Calculated results with some random noise added

Formula & Space group & System & Functional & Remark & Result \\
\hline
alpha-Al2O3 & R-3c, rhombohedral & C(Al)–Zn(Al) pair & approximate HSE & C_Al–Zn_Al(-3) has rearranged away from the named sites; the host may rearrange around C_Al–Zn_Al(-3); C_Al–Zn_Al(-6) has rearranged away from the named sites; the host may rearrange around C_Al–Zn_Al(-6); C_Al–Zn_Al(-6) may not be converged & (-3/-6) defect level above the top of the valence band 6.49 eV \\
InGaAs2 & P-4m2 & Ar migration by the interstitial mechanism, ordered zinc-blende, charge 0 & approximate HSE & In r2SCAN, at the highest saddle, a mostly filled level lies 0.19 eV above the host's conduction edge, so with that method's gap the defect may not hold this charge there & energy barrier for migration within the (0 0 1) plane 1.36 eV \\
wurtzite AlN & P63mc & Mg on Al's site next to Sc on Al's site & approximate HSE & - & binding energy of the complex for (Mg(Al)-Sc(Al))⁰ from Mg(Al)⁰ + Sc(Al)⁰ (> 0 is attractive) -0.29 eV \\
zinc-blende GaP & F-43m, cubic & N diffusing interstitially, charge state -1 & approximate r²SCAN & - & migration energy (Em) for three-dimensional transport 1.42 eV \\